{"compound": "YBS3", "space_group": "P21/c", "method": "ML-r²SCAN shifted to the HSE06 gap", "refractive index at long wavelengths": 2.45}